Estimated by a model fitted to DFT

## HfO2 (space group Pca21), C_i-Cr_i pair
ML-estimated HSE06 results
association energy for C_i(-2) + Cr_i(0) → C_i–Cr_i(-2): 1.07 eV